Surrogate-model predictions

[estimated HSE06] monoclinic ZrO2 (P21/c), Cd on Zr's site next to Re on Zr's site (remark: shallow levels aren't counted): (−3/−2) level relative to the valence band maximum = 5.1 eV
[ML-HSE06] InGaZnO4 (indium gallium zinc oxide) (P2/m), Nb-Zr pair (Nb_Zn–Zr_Ga), chemically ordered alloy: E_bind (Nb_Zn^{•••} + Zr_Ga^{•} -> (Nb_Zn–Zr_Ga)^{••••}, positive = bound) = -0.66 eV
[ML-predicted HSE06] diamond cubic Si (Fd-3m), Al-Zr pair (Al_Si–Zr_Si): E_bind (Al_Si′ + Zr_Si^{×} + 2 h⁺ -> (Al_Si–Zr_Si)^{•}, positive = bound) = 0.47 eV
[ML-HSE06] h-BN (P63/mmc), Hf on B's site next to Si on N's site (remark: shallow levels aren't counted): (+2/+3) level relative to the valence band maximum = 0.54 eV